## La3In on c-BN(110)
ML-r²SCAN with HSE06 band edges results
remark: this method failed a lab check
electron barrier height: 2.6 eV

## GdB2 contact to InP(001)
ML-r²SCAN with HSE06 band edges results
remark: this method failed a lab check; 4f levels left out
electron barrier height: 0.1 eV